Every entry in this file is a machine-learned estimate of what the listed functional would return, not a calculated or measured result. Some random noise has been added.

With exchange and correlation described by ML-r2SCAN, the segregation energy per dopant atom for Pt at an interstitial site at the Si(001) face beneath a layer of LaPd3 (relaxed from COD 1523422) (remark: an idealized interface) is about -2.63 eV.
For reference, the ML-r2SCAN interfacial segregation energy for an extra B atom between lattice sites where ZrPt3 (relaxed from COD 1522858) meets Si(111) (remark: an idealized interface) is -3.6 eV.
The short answer is that the ML-r2SCAN segregation energy (energy change on moving the dopant from inside the semiconductor to its most stable interface site) for B substituting for Si at the boundary between Si(001) and a film of Re (remark: an idealized interface) is -1.22 eV.
The ML-r2SCAN number for the bulk-to-interface transfer energy (dopant energy at the best interface site minus that in the semiconductor) of one Ga atom in place of a host Si atom at the interface that Si(110) forms with Zr5Ge3 (Mn5Si3 type) (remark: an idealized interface) is about -1.07 eV.
If you need the best-site segregation energy (interface minus semiconductor interior) for the F interstitial located at the Si(111)/WGe2 boundary (remark: an idealized interface), ML-r2SCAN gives -1.3 eV.
If ML-r2SCAN is used for one Mn atom in an interstitial position at the plane of contact between NiSb and Si(001) (remark: an idealized interface), the resulting bulk-to-interface segregation energy is -2.6 eV.
If you need the solute segregation energy (energy with the dopant at its preferred interface site less that with it in the semiconductor) for CaSi on Ge(110) with the B-on-Ge substitution at the interface (remark: an idealized interface), ML-r2SCAN gives -0.3 eV.
For the interface segregation energy (lowest-energy interface site minus semiconductor bulk site) for a single Nb interstitial at the interface that Si(001) forms with Cd (hcp) (remark: an idealized interface), the ML-r2SCAN value is about -0.6 eV.
